Approximate values from a learned model.

CdMn(SO4)2 in I-4m2 by ML-r2SCAN+U (remark: without LO-TO splitting) → highest phonon wavenumber at q = 0 (without LO–TO splitting) 1187 cm-1
ScCo3O6 in C2/m, temperature: 300 by ML-DFT-r2SCAN → Tr(κL)/3 of the isotopically pure material at 300 K (BTE, r2SCAN functional) 40 W m⁻¹ K⁻¹
Sr3Ge4As6P4 in Pbam, vacant As site (Va_As) by ML-DFT-HSE06 (remark: further charges may be stable) → charge-state transition level (+/0) referenced to the VBM 0.45 eV
CaSnO3 in I4/mcm by ML-HSE06 with spin-orbit coupling where it matters, over all directions → electron effective mass 0.35 m_0
Y2WO6 (yttrium tungsten oxide) in P31c by ML-r2SCANh (remark: without LO-TO splitting) → highest phonon wavenumber at q = 0 (without LO–TO splitting) 882 cm-1
Sr16Ga7FeO28 (strontium gallium iron oxide) in Cm by ML-DFT-HSE06 → estimated bandgap 4.14 eV
Mg2TaPt3Sb3 (magnesium tantalum platinum antimonide) in Cc by ML-DD-RSH-CAM with spin-orbit coupling → estimated bandgap 0.59 eV
LiCa2Al(CN2)4 in P-1 by ML-r2SCANh (remark: without LO-TO splitting) → highest phonon wavenumber at q = 0 (without LO–TO splitting) 2277 cm-1
CuAlO2(01−12) covered by Sn(100) by ML-r2SCAN+rVV10 with HSE06 band edges → Ec − EF at the interface 1.56 eV
amorphous Al67As22Ta11 oxide by an ML model of a learned potential → density 3.85 g/cm^3
In0.75Ga0.25P/GaAs0.0625Sb0.9375 heterostructure, pseudomorphic on GaP(110) by ML-HSE06 + SOC (remark: this method failed a lab check) → conduction-band offset (GaAs0.0625Sb0.9375 minus In0.75Ga0.25P) -0.05 eV
amorphous hafnium strontium oxynitride (Sr/(Hf+Sr) = 0.28, N/(N+O) = 0.23) by ML-r2SCAN+rVV10 (remark: a learned potential made the glass) → Young's modulus of elasticity 111 GPa